# Machine-learning estimates for known or invented materials (not first-principles results)

AuCu3 on Ge(110) by ML-r2SCAN with HSE06 band edges (remark: this method failed a lab check) → n-type Schottky barrier height 0.6 eV
hexagonal Li3P (0001) with a cubic Ge (111) overlayer by ML-r2SCAN+rVV10 with HSE06 band edges → valence band lineup (film measured from the substrate) 1.0 eV